# Predictions of a model fitted to DFT for possibly hypothetical materials (not simulated directly)

Formula & Functional & Remark & WF_eff [eV] \\
\hline
Ca3Ta on amorphous Al2O3 with 2 O/nm² between them & ML-r2SCAN meta-GGA & a learned potential made the glass; this method failed a lab check & 3.23 \\
Al3Sb on amorphous SiO2 & ML-r2SCAN meta-GGA & a learned potential made the glass; this method failed a lab check & 3.99 \\
SnTa on amorphous SiO2 & ML-r2SCAN meta-GGA & a learned potential made the glass; this method failed a lab check & 4.47 \\
WSi3 on amorphous Al2O3 with 4.5 O/nm² between them & ML-r2SCAN meta-GGA & a learned potential made the glass; this method failed a lab check & 4.35 \\
Re$_3$Hf/a-HfO$_2$ stack & ML-r2SCAN meta-GGA & a learned potential made the glass; this method failed a lab check & 3.76 \\
largely disordered LaW/a-Al$_2$O$_3$ stack, interfacial oxygen 7 nm⁻² & ML-r2SCAN meta-GGA & a learned potential made the glass; this method failed a lab check & 2.93 \\
Bi$_3$Co/a-HfSiO$_4$ stack & ML-r2SCAN meta-GGA & a learned potential made the glass; this method failed a lab check & 4.40 \\
crystalline NiSrN$_2$/a-ZrO$_2$ stack & ML-r2SCAN meta-GGA & a learned potential made the glass; this method failed a lab check & 3.78 \\
In$_3$Zr/a-ZrO$_2$ stack & ML-r2SCAN meta-GGA & a learned potential made the glass; this method failed a lab check & 3.93 \\
AlCd/a-ZrO$_2$ stack & ML-r2SCAN meta-GGA & a learned potential made the glass; this method failed a lab check & 3.63 \\
largely disordered RhPd/a-ZrO$_2$ stack & ML-r2SCAN meta-GGA & a learned potential made the glass; this method failed a lab check & 4.91 \\
Zn3Al on amorphous Al2O3 with 4.5 O/nm² between them & ML-r2SCAN meta-GGA & a learned potential made the glass; this method failed a lab check & 4.27 \\